Machine-learning estimates, not calculations

The O_Sb-C_i pair in zinc-blende GaSb was studied in surrogate HSE06, where its defect-pair binding energy for O_Sb(-1) + C_i(0) → O_Sb–C_i(-1) equals 1.53 eV.

Within ML-predicted HSE06, calcium replacing a zinc atom paired with a Si_Zn substitution in zinc-blende ZnTe is found to have a fixed-charge binding energy for Ca_Zn(0) + Si_Zn(0) → Ca_Zn–Si_Zn(0) of 0.28 eV.

Within ML-HSE06, the Te_P-F_i pair in zinc-blende GaP [F-43m] is found to have a fixed-charge binding energy (q = 0) of 0.55 eV.

Within ML-estimated HSE06, a Mn_i interstitial paired with a sodium atom at an interstitial site in Hf0.5Zr0.5O2 in hafnia's polar orthorhombic form, with Hf and Zr in alternate (001) planes is found to have an energy lowering upon pairing, Mn_i(+1) + Na_i(+1) → Mn_i–Na_i(+2) of 0.02 eV.

Within ML-estimated HSE06, antimony substituting for titanium next to an extra, interstitial fluorine atom in anatase TiO2 is found to have a binding energy associated with Sb_Ti(+1) + F_i(0) → Sb_Ti–F_i(+1) of -0.06 eV.

Within estimated HSE06, substitutional Ag on the Ge sublattice next to an O atom at an interstitial site in Ge-I is found to have a stabilization energy of the pair in Ag_Ge(-1) + O_i(0) → Ag_Ge–O_i(-1) of 0.41 eV.

Within surrogate HSE06, Be on Ge's site next to Y on Ge's site in quartz-type GeO2 is found to have a binding energy for Be_Ge(0) + Y_Ge(+1) → Be_Ge–Y_Ge(+1) of 2.5 eV.

A N_i interstitial beside Nb replacing a Ga atom in alpha-GaN was studied in ML-HSE06, where its binding energy (attraction positive) for Nb_Ga(0) + N_i(-1) → Nb_Ga–N_i(-1) equals 1.52 eV.

Within estimated HSE06, the Fe-on-Ti substitution and one Cd atom in place of a host Sr atom on neighbouring sites in tetragonal SrTiO3 [I4/mcm] is found to have a complex binding energy for total charge +2 of 0.15 eV.

Within estimated HSE06, Ag at a Mg site paired with Sc in place of one Mg atom in B1 MgO is found to have an association energy for Ag_Mg(-1) + Sc_Mg(+1) → Ag_Mg–Sc_Mg(0) of 0.52 eV.

Within surrogate HSE06, Be at a site normally held by Si with Sn substituting for Si as its nearest neighbour in 3C-SiC [F-43m] is found to have a neutral binding energy of 0.17 eV.

The first-neighbour pair formed by an interstitial Ni atom and C occupying one N site in wurtzite AlN [P63mc] was studied in estimated HSE06, where its complex binding energy for total charge -1 equals 0.48 eV.

Within surrogate HSE06, a Fe_i interstitial beside an iron atom at an interstitial site in α-quartz SiO2 is found to have an energy lowering upon pairing, Fe_i(+1) + Fe_i(+2) → Fe_i–Fe_i(+3) of -1.67 eV.

Within ML-predicted HSE06, a nearest-neighbor pair of tantalum in place of one zirconium atom and tantalum in place of one zirconium atom in monoclinic ZrO2 is found to have an energy released by the reaction Ta_Zr(0) + Ta_Zr(+1) → Ta_Zr–Ta_Zr(+1) of 0.11 eV.

Within ML-estimated HSE06, the N_O-Li_i pair in c-In2O3 is found to have a binding energy of the complex formed via N_O(+3) + Li_i(+1) → N_O–Li_i(+4) of -0.94 eV.

The nearest-neighbour pair of Y at a site normally held by Hf and Sn substituting for Hf in ferroelectric orthorhombic HfO2 was studied in ML-predicted HSE06, where its binding energy with pair and constituents neutral equals 0.16 eV.

Within ML-estimated HSE06, the Mg_B-Sb_B pair in BN [F-43m] is found to have a binding energy (positive if they attract) (between neutral defects) of 4.27 eV.

Cu in an interstitial position adjacent to vanadium in an interstitial position in diamond cubic elemental silicon [Fd-3m] was studied in estimated HSE06, where its binding energy (positive if they attract) (between neutral defects) equals 0.93 eV.

Within ML-estimated HSE06, the As_C substitutional defect directly beside Ti at a site normally held by C in diamond is found to have a binding energy with pair and constituents neutral of 1.3 eV.

The 1NN complex of substitutional Zn on the Sn site with a single Na atom replacing Sn in rutile SnO2 was studied in ML-HSE06, where its pair binding energy at total charge +1 equals 1.75 eV.

Within ML-predicted HSE06, Be substituting for Zn adjacent to substitutional Al on the In site in InGaZnO4 [P2/m] (an ordered alloy) is found to have an association energy for Al_In(0) + Be_Zn(0) → Al_In–Be_Zn(0) of -0.05 eV.

Within ML-HSE06, a complex of Ti in place of one Zn atom and interstitial Fe in zinc-blende ZnS [F-43m] is found to have an equilibrium binding energy at mid-gap of 0.03 eV.

Cu on Zn's site next to interstitial Fe in B4 ZnO was studied in ML-predicted HSE06, where its binding energy (positive if they attract) (Fermi level at the valence band's top) equals 0.39 eV.

K on La's site next to Zn on La's site in A-La2O3 was studied in ML-HSE06, where its fixed-charge binding energy for K_La(0) + Zn_La(-1) → K_La–Zn_La(-1) equals 1 eV.